# Estimates from a network trained on simulations for known or invented materials

[ML-r2SCAN+rVV10 with HSE06 band edges] RbNa2Bi3Te3S3 [C2/m], Pb on Bi's site (remark: further charges may be stable): (0/−) charge transition level above the VBM = 0.13 eV
[ML-r2SCAN+rVV10] Ni3Se2(01-12)/Pt(110) junction, fit 3 (remark: this method failed a lab check): separation work = 2.63 J/m2
[ML-r2SCAN+rVV10] C9F5ClAs2O2 [P-1, triclinic]: mh* = 5.6 m0
[ML-r2SCAN] Sr2RuIrO6 [I4mm], neutral O vacancy, O-rich: formation energy = 3.34 eV
[ML-r2SCAN+rVV10 with HSE06 band edges] V3Sn(100) contact on CaS(100) (remark: this method failed a lab check): barrier height ΦBn = 0.63 eV
[ML-r2SCAN+rVV10] amorphous Hf54Ti28Ta18 oxide (remark: a learned potential made the glass): formation energy = -3.48 eV atom⁻¹
[ML-RPBE] Pd3Ga5 [Cmcm], (001) surface: E_ads(N) from RPBE = 1.14 eV
[ML-r2SCAN] Y2CaO4 [Pnma, orthorhombic], at a temperature of 300 K: lattice thermal conductivity κ_pure of isotopically pure material = 2.85 W/mK
[an ML model of a dielectric-dependent hybrid + SOC] KTaO3/Na0.5K0.5TaO3 interface, coherently strained to (001)-oriented Ba0.5Pb0.5HfO3 (remark: this method failed a lab check): conduction band step from KTaO3 to K0.5Na0.5TaO3 = 0.03 eV
[ML-r2SCAN] Sn3Pr5 [P63/mcm, hexagonal], (11-22) slab: γ_surf = 0.89 J/m2
[ML-r2SCAN+rVV10 with HSE06 band edges] AlSbSe3 [Pnma], Al vacancy, in the growth that favours it most (remark: further charges may be stable): defect formation energy at mid-gap = 0.97 eV
[ML-r2SCAN] Hf2CoIr2CuGa2 [P-4m2]: bulk modulus B0 = 192 GPa
[an ML model of the study of adsorption in HSE06 (starting from r2SCAN's structures)] Hf2SnC (hafnium tin carbide) [P63/mmc, hexagonal], (0001) slab: H adsorption energy (HSE06) = -1.63 eV
[ML-r2SCAN+rVV10 with HSE06 band edges] P42/mnm GeO2(100) on Fm-3m K2O(111): valence band step from K2O to GeO2 = -3.09 eV
[ML-r2SCAN] HeSr3Al2O6 [I4/mmm]: mh* = 1.44 m0
[ML-r2SCAN] Ag (elemental silver) [Fm-3m, cubic], Ru as a dilute alloying solute: dissolution energy from the elemental solute = 2.03 eV
[ML-HSE06 + SOC] CdSe0.625S0.375/In0.375Al0.625As0.375Sb0.625 interface, coherently strained to (001)-oriented GaSb (remark: this method failed a lab check): valence band step from In0.375Al0.625As0.375Sb0.625 to CdS0.375Se0.625 = -1.19 eV
[ML-r2SCAN+rVV10] Ti5Zr5Gd2N8 [C2/m, monoclinic]: shear elastic modulus = 114 GPa
[ML-r2SCAN+rVV10] RuO2(110)/SrGd2O4(100) junction, fit 2 (remark: this method failed a lab check): separation work = 1.06 J/m2
[ML-r2SCAN+rVV10] amorphous Ca38N62 (2.981 g/cm3) (remark: a learned potential made the glass): elastic modulus (E) = 150 GPa
[ML-r2SCAN] GaBeSiBN4 [I-4, tetragonal]: formation energy from the elements = -1.08 eV atom⁻¹
[ML-r2SCAN with hybrid band edges] 4H-SiC/a-AlYO3 interface (remark: a learned potential made the glass; this method failed a lab check): conduction band step from 4H-SiC to AlYO3 = 0.70 eV
[ML-r2SCAN+rVV10] amorphous Sn31S34Te35 (remark: a learned potential made the glass): formation energy = -0.15 eV atom⁻¹
[ML-r2SCAN with HSE06 band edges] HfZn2/O-terminated diamond(001) interface (remark: this method failed a lab check): barrier height ΦBn = 3.09 eV
[ML-r2SCAN] Sn4Pd6Ca [P-6m2, hexagonal]: shear elastic modulus = 25.1 GPa
[ML-r2SCAN] SiO2 (silicon dioxide) [P21/c, monoclinic], (100) slab: IP = 8.13 eV
[ML-r2SCAN+D4] HfTeO4 [Pca21, orthorhombic]: low-frequency dielectric constant = 22.8
[ML-HSE06] BiNiSc [F-43m, cubic], Te substitutional on Bi (remark: further charges may be stable): (+/0) charge transition level above the VBM = 0.22 eV
[ML-r2SCAN with HSE06 band edges] CaAu5/ZnO(000-1) interface (remark: this method failed a lab check): barrier height ΦBn = 0.13 eV
[ML-r2SCAN] AgZnP [Pnma]: average electron effective mass = 0.225 m0
[ML-r2SCAN] amorphous 42.6PbO-18.3Nb2O5-32TeO2-7.1SiO2 (mol%) (remark: a learned potential made the glass): static relative permittivity εr = 22.1
[ML-r2SCAN] Zr (zirconium) [P63/mmc, hexagonal], Si as a dilute alloying solute: dissolution energy from the elemental solute = -0.98 eV